Estimates, from a fitted model

Columns: ML-estimated ionization energy [electronvolts]; ML-estimated highest zone-centre phonon frequency [wavenumbers]
SrMg2P2 | 4.59, 317
C1 Cl3 N1 O6 Pb1 | 8.31, 2112
CH$_5$N$_2$SnCl$_3$ | 6.83, 3040
Pd1 S3 Zr1 | 6.21, 389
RbAlCuF6 | 7.23, 695
Rh0.396Cr1.584Se3 | 5.50, 288
C1 F3 Li6 N1 Sn1 | 4.71, 1098
CH6OSnCl3 | 7.18, 3028